Neural-network predictions for known or invented materials (not first-principles results)

crystal & symmetry & case & functional & remark & result \\
\hline
Zr$_2$Na$_2$O$_5$ & Ima2, No. 46 & (011) slab & ML-DFT (r2SCAN) & - & specific surface energy 1.0 J/m^2 \\
YHo$_3$O$_6$ & R-3, No. 148 & - & ML-hybrid DFT (HSE06) & without LO-TO splitting & maximum zone-center phonon frequency (no LO-TO splitting) 627 1/cm \\
Co(0001) on HfGeO$_4$(112) & - & - & ML-r2SCAN+rVV10 with HSE06 band edges & - & n-type barrier height 2.8 eV \\
Hf$_{0.88}$Al$_{0.12}$O$_x$N$_y$ glass (N/(N+O) = 0.07) & - & - & ML-DFT (r2SCAN) & a learned potential made the glass & total dielectric constant (electronic + ionic) 19 \\
ThTe(110) (Pm-3m) on a MoTe$_2$(0001) (P6$_3$/mmc) substrate & - & - & ML-r2SCAN+rVV10 & this method failed a lab check & separation work 0.8 J/m^2 \\
CaMgSbAl & P312 & - & ML-DFT (r2SCAN) & - & plasma frequency ω$_p$ 1.9 eV \\
Rb6Y3Pu3Te4Se8 & P-1 & - & ML-r2SCAN+rVV10 & - & E$_{form}$ -1.8 eV/atom \\
C$_3$H$_5$CuIN$_3$S & P2$_1$/c, No. 14 & - & ML-r2SCAN+rVV10 & - & electron band mass 5 m₀ \\
Se$_{69}$Te$_{22}$Ag$_9$ glass & - & - & ML-r2SCAN+rVV10 & a learned potential made the glass & Young's modulus (Y) 19 GPa \\
TiO$_2$ & I4$_1$/amd, No. 141 & interstitial sulfur atom ($\mathrm{S_{i}}$) & an ML model of the study of a defect (r2SCAN, against HSE06's band edges) & further charges may be stable & E$_f$(defect) at E$_F$ = (E$_V$ + E$_C$)/2 for the most favorable chemical potentials 0.9 eV \\
CuPt$_2$Ti & P4/mmm, No. 123 & (111) slab & an ML model of the study of adsorption in HSE06 (starting from r2SCAN's structures) & - & H adsorption energy (HSE06) -0.5 eV \\
TlTaSm$_2$O$_4$ & C2/m, No. 12 & - & ML-DFT (r2SCAN) & without LO-TO splitting & maximum zone-center phonon frequency (no LO-TO splitting) 617 1/cm \\
In$_{0.4375}$Ga$_{0.5625}$As$_{0.3125}$Sb$_{0.6875}$/InGaP (In fraction 0.9375) interface grown on AlAs$_{0.8125}$P$_{0.1875}$(001) & - & - & ML-HSE06+SOC & this method failed a lab check & barrier height for holes going from In$_{0.4375}$Ga$_{0.5625}$As$_{0.3125}$Sb$_{0.6875}$ to In$_{0.9375}$Ga$_{0.0625}$P 1.3 eV \\
Pu$_3$ScCs$_2$O$_{12}$ & R-3m, No. 166 & - & ML-DFT (r2SCAN) & - & electron band mass 4 m₀ \\
ErAu on top of Ge(110) & - & - & ML-r2SCAN with HSE06 band edges & this method failed a lab check; 4f levels left out & n-type barrier height 0.5 eV \\
Au$_3$Ga$_4$ & I4/mmm, No. 139 & (001) slab & ML-DFT (r2SCAN) & - & specific surface energy 0.7 J/m^2 \\
In$_{0.1875}$Al$_{0.125}$Ga$_{0.6875}$As$_{0.625}$P$_{0.375}$/AlAsP (P fraction 0.125) interface grown on GaAs(110) & - & - & ML-HSE06+SOC & this method failed a lab check & barrier height for electrons going from In$_{0.1875}$Al$_{0.125}$Ga$_{0.6875}$As$_{0.625}$P$_{0.375}$ to AlAs$_{0.875}$P$_{0.125}$ -0.1 eV \\
P42/mnm IrO2(101) on I4/mmm Rb2CaH4(001), fit 2 & - & - & ML-r2SCAN+rVV10 & this method failed a lab check & separation work 1.2 J/m^2 \\
Ir & Fm-3m, No. 225 & Zn at infinite dilution & ML-DFT (r2SCAN) & - & heat of solution ΔH$_{sol}$ from the pure element -0.2 eV \\
Os(0001) on AlPO$_4$(10−12) & - & - & ML-r2SCAN+rVV10 & this method failed a lab check & ideal work of separation (W$_{sep}$) 1.0 J/m^2 \\
Pd(001) on TaN-ended ε-TaN-type TaN(0001) & - & - & ML-r2SCAN+rVV10 & this method failed a lab check & ideal work of separation (W$_{sep}$) 2.7 J/m^2 \\
Na2PdSi5S12 & C2/m & (100) surface & ML-DFT (r2SCAN) & - & ionization energy 5.5 eV \\
Tc in Al at 900 K & - & - & ML-DFT (r2SCAN) & - & GB segregation free energy -0.3 eV \\
NaSi$_3$BO$_8$ & P-1, No. 2 & - & ML-hybrid DFT (HSE06) & - & ion-clamped dielectric constant 2.4 \\